Formula; Symmetry; System; Method; Remark; Result
SnS₂; #72; Cu-on-Sn substitution (Cu_Sn); ML-r2SCAN+rVV10 with HSE06 band edges; further charges may be stable; transition level above valence band (+1/0) 0.50 eV
Ba₂CaSn₂N₂; #3; -; ML-PBEsol; -; phonon-limited resistivity at 300 K 45.9 μΩ cm